Machine-learning estimates, not calculations

Within ML-predicted HSE06, Mg substituting for Al paired with Mg on the Al site in θ-Al2O3 (space group C2/m) (remark: shallow levels aren't counted) is found to have a +1/0 transition level relative to the CBM (downward) of 6.35 eV.

The nearest-neighbour configuration of one P atom in place of a host O atom and substitutional La on the Hf site in monoclinic HfO2 was studied in surrogate HSE06 (remark: shallow levels aren't counted), where its position of the +4/+2 level above the VBM equals 2.12 eV.

One Si atom in place of a host C atom adjacent to one Bi atom in place of a host Si atom in 4H-SiC was studied in ML-HSE06, where its binding energy (positive if they attract) (Bi_Si(-1) + Si_C(0) → Bi_Si–Si_C(-1)) equals 0.28 eV.